1. ZnPt$_{5}$Sc$_{6}$ [Immm, orthorhombic]: ML-r²SCAN position of the reflectivity dip 426 nm